Estimates, from a fitted model

For each compound: ML-estimated thermal conductivity [W m⁻¹ K⁻¹]; ML-estimated melting point [K]; ML-estimated formation enthalpy [eV atom⁻¹]; ML-estimated linear thermal expansion coefficient [10⁻⁶/K]
Zn2Si = 8.5, 990, -0.06, 13.6
Li2YScSeCl12 = 0.73, 600, -1.77, 28.8
cubic Cd0.6Mn0.4Te (F-43m, #216) = 1.60, 1200, -0.50, 5.8
VNiGe = 5.4, 1500, -0.38, 12.5
Ca3Tm4O9 = 2.47, 2400, -3.68, 9.6
rhombohedral MnAsSe3 (R-3, #148) = 3.66, 920, -0.42, 13.2
Ca2ZnP2 = 3.09, 1600, -1.08, 13.4
VCo0.2Fe0.8O4 = 3.82, 1400, -2.06, 7.2
VFe2Cu = 23.2, 1400, -0.01, 12.7
cubic Ce35Co50Sn15 (Fm-3m, #225) = 5.2, 1400, -0.42, 11.1
TiIn2 = 18.2, 1300, -0.23, 15.9
La1.5Gd4.5Mo8O33 = 1.94, 1400, -2.66, 8.3
Sc0.3Yb1.7Si2O7 = 4.00, 2100, -3.50, 4.6
MnPTe3 = 3.39, 930, -0.26, 13.1
ErIO = 3.07, 1700, -2.99, 17.6
Sr2VMoO6 = 7.6, 2100, -2.78, 9.9